Estimates, from a fitted model

For each compound: ML-estimated static dielectric constant; ML-estimated bulk modulus [GPa]; ML-estimated coefficient of thermal conductivity [W/(m K)]; ML-estimated bandgap [electron volts]; ML-estimated melting point T_m [kelvins]
DyLi3Cl6 = 9.1 27 1.03 6.72 840
cubic SeO4 (F-43m, no. 216) = 4.50 9 3.66 4.03 230
Cd7Bi10O18Cl8 = 19.0 48 1.20 3.01 1100
KCoMo2O8 = 7.7 33 2.47 2.15 1200
MnReH4C4N2O4 = 5.3 26 2.72 3.03 730
Ba2La0.0135Nd0.0045HoNbO6.036 = 39.8 150 2.74 3.82 2700
Sr2ZnFe4Si4S15 = 10.4 49 1.21 1.66 1300
Pb0.13Sn0.87S = 52 36 0.69 1.08 980
Rb2Eu3Fe2GeO5 = 14.6 63 1.63 0.96 1500
RbTlS2 = 10.1 22 0.88 2.23 900
Ba3SrNb2S9 = 28.2 46 0.69 1.75 1500
GdAgBr4 = 8.9 25 0.52 3.96 840
CuV2F12 = 6.1 18 1.55 2.77 480
K2Cu6O7 = 7.8 48 4.25 1.32 1200
tetragonal Ca2CoSn2O7 (P-42_1m, no. 113) = 14.7 130 2.74 2.82 1800
Rb3SiTe3 = 7.6 14 0.64 2.42 920
AgBC = 12.0 130 17.4 1.41 1500
ZrSe3O8 = 22.0 31 1.94 4.78 930
LiK2NdB2O6 = 9.6 64 1.58 5.62 1400
BaHf(SiS3)3 = 10.2 36 0.88 3.19 1400
AsPO3 = 6.9 17 3.00 4.53 600
FeSc1.6Y0.4S4 = 14.8 80 2.41 1.37 1700
Cs3EuBi2ICl10 = 8.9 16 0.370 2.10 830
PbTi0.2Hf0.8O3 = 115 110 1.41 3.68 1600